# Values estimated by a neural network for materials that may not exist (not first-principles results)

crystal & method & remark & electron barrier [eV] \\
\hline
Zn (0001)/1L ZrS$_3$ junction & ML-r²SCAN+rVV10 with HSE06 band edges & this method failed a lab check & 0.09 \\
NiTe$_2$/1L SnSe$_2$ junction & ML-r²SCAN+rVV10 with HSE06 band edges & this method failed a lab check & 0.16 \\